# ML estimates (not first-principles results)

With ML-r2SCAN+U, we obtain for Ra₂CeMnO₅ (radium cerium manganese oxide) (Pnma) a bulk elastic modulus of 89 GPa.